These calculated values have been blurred a little, so none is exact.

Based on approximate HSE06, the E<sub>bind</sub> (Ca<sub>Ga</sub><sup>0</sup> + V<sub>Ga</sub><sup>+1</sup> -> (Ca<sub>Ga</sub>–V<sub>Ga</sub>)<sup>+1</sup>, positive if bound) for the V<sub>Ga</sub>–Ca<sub>Ga</sub> center in wurtzite GaN (P6<sub>3</sub>mc) (remark: Ca_Ga–v_Ga(+1) can rearrange into a lower defect; the host may rearrange around Ca_Ga–v_Ga(+1); Ca_Ga–v_Ga can rearrange into a lower defect) is estimated at 2.11 eV.
For the Si<sub>Zn</sub>–Ag<sub>Zn</sub> center in wurtzite ZnO, we find the approximate PBE0 E<sub>bind</sub> (Ag<sub>Zn</sub><sup>-1</sup> + Si<sub>Zn</sub><sup>+2</sup> -> (Ag<sub>Zn</sub>–Si<sub>Zn</sub>)<sup>+1</sup>, positive if bound) to be about 0.8 eV.
The E<sub>bind</sub> (Li<sub>Mg</sub><sup>-1</sup> + Li<sub>Mg</sub><sup>0</sup> -> (Li<sub>Mg</sub>–Li<sub>Mg</sub>)<sup>-1</sup>, positive if bound) that approximate HSE06 assigns to the Li<sub>Mg</sub>–Li<sub>Mg</sub> center in periclase (MgO) is about 0.03 eV.
Property: E<sub>bind</sub> (Ga<sub>Si</sub><sup>-1</sup> + Sb<sub>Si</sub><sup>+1</sup> -> (Ga<sub>Si</sub>–Sb<sub>Si</sub>)<sup>0</sup>, positive if bound); system: the Sb<sub>Si</sub>–Ga<sub>Si</sub> center in diamond cubic Si (Fd-3m); approximate HSE06 value: 0.36 eV.
Question: For the V<sub>N</sub>–P<sub>Si</sub> center in beta-Si<sub>3</sub>N<sub>4</sub> (P6<sub>3</sub>/m) (remark: P_Si–v_N can rearrange into a lower defect), what is the E<sub>bind</sub> (E<sub>F</sub> at the VBM, positive if bound) in approximate HSE06? Answer: about -0.82 eV.
Going by approximate HSE06, the E<sub>bind</sub> (C<sub>N</sub><sup>-1</sup> + H<sub>i</sub><sup>-1</sup> -> (C<sub>N</sub>–H<sub>i</sub>)<sup>-2</sup>, positive if bound) for C on N's site next to interstitial H in h-BN (P63/mmc) (remark: C_N–H_i(-2) is lower with its parts further apart) should be -1.14 eV.
The approximate r²SCAN E<sub>bind</sub> (Lu<sub>Hf</sub><sup>-1</sup> + Nb<sub>Hf</sub><sup>0</sup> -> (Lu<sub>Hf</sub>–Nb<sub>Hf</sub>)<sup>-1</sup>, positive if bound) for Lu on Hf's site next to Nb on Hf's site in monoclinic HfO2 (P21/c) is 0.2 eV.
The approximate HSE06 result for the E<sub>bind</sub> (E<sub>F</sub> at midgap, positive if bound) of the Sr<sub>Hf</sub>–Sr<sub>Hf</sub> center in HfZrO<sub>4</sub> (Pc, atomically ordered alloy) (remark: Sr_Hf–Sr_Hf(-4) can rearrange into a lower defect) is -0.80 eV.
What does approximate r²SCAN give for the E<sub>bind</sub> (Al<sub>Ge</sub><sup>+1</sup> + Si<sub>Ge</sub><sup>0</sup> -> (Al<sub>Ge</sub>–Si<sub>Ge</sub>)<sup>+1</sup>, positive if bound) of Al on Ge's site next to Si on Ge's site in α-quartz GeO2 (P3121)? 0.14 eV.
The entry for O on N's site next to Ti on Al's site in wurtzite AlN (P63mc) records the approximate PBE0 E<sub>bind</sub> (O<sub>N</sub><sup>+1</sup> + Ti<sub>Al</sub><sup>0</sup> -> (O<sub>N</sub>–Ti<sub>Al</sub>)<sup>+1</sup>, positive if bound) as -0.17 eV.
Estimated E<sub>bind</sub> (Cl<sub>O</sub><sup>+1</sup> + Ga<sub>Al</sub><sup>0</sup> -> (Cl<sub>O</sub>–Ga<sub>Al</sub>)<sup>+1</sup>, positive if bound) for the Ga<sub>Al</sub>–Cl<sub>O</sub> center in corundum (Al<sub>2</sub>O<sub>3</sub>) (approximate HSE06): 0.1 eV.
